Machine-learning estimates, not calculations

crystal & functional & remark & work of separation [J/m²] \\
\hline
PrMg(110)/Os(10-11) junction & ML-r²SCAN+rVV10 & - & 3.82 \\
Ir$_3$Ge$_7$(100)/CaSe(100) junction & ML-r²SCAN+rVV10 & this method failed a lab check: work of separation & 0.99 \\
BaNbO$_3$(100)/MgAg(100) junction & ML-r²SCAN+rVV10 & - & 1.21 \\
ScNi$_2$(111)/Ta$_4$AlC$_3$(0001) junction & ML-r²SCAN+rVV10 & - & 4.88 \\